Properties predicted by machine learning for possibly hypothetical materials

We ran an ML model of a dielectric-dependent hybrid with spin–orbit coupling on the junction between SrxCa1−xHfO3 (x = 0.5) and KNbO3, strained to SrTiO3 (001) (remark: this method failed a lab check) and found that its conduction band offset ΔEc (positive if lower in Sr0.5Ca0.5HfO3) is -3.24 eV. When the Nb2C(111) surface [Pbcn] is calculated with ML-r²SCAN, the WF is 3.43 eV. When BaScON [Pmmn] is calculated with ML-HSE, the estimated band-gap energy is 2.33 eV. We ran ML-r²SCAN+rVV10 on ML Bi2Se3 in contact with TaC(100) and found that its unrelaxed work of separation W_sep is 0.73 J/m². When Pa2TaN3 [Immm] is calculated with ML-r²SCAN, the modulus of rigidity (G) is 124 GPa. When CsNiCl3 [P63cm] is calculated with ML-r²SCAN+U, the bulk elastic modulus is 17.8 GPa. We ran ML-r²SCAN on ErSi deposited on F-terminated diamond(100) and found that its interface energy E_int is -2.79 J/m². We ran ML-r²SCAN on Ca65Cu21Sr14 amorphous alloy (remark: a learned potential made the glass) and found that its energy of formation ΔEf is 0.03 eV per atom.